| Crystal | Space group | Case | Functional | Remark | E_form (EF at midgap) [eV] |
|---|---|---|---|---|---|
| Rb2BiPuTe4 | #10 | V_Pu defect, optimal growth conditions for forming the defect | ML-r2SCAN+rVV10 with HSE06 band edges | further charges may be stable | 0.95 |
| ScTaO4 | C2/c | Re on Ta's site, in the growth that favours it most | ML-r2SCAN with HSE06 band edges | further charges may be stable | 0.49 |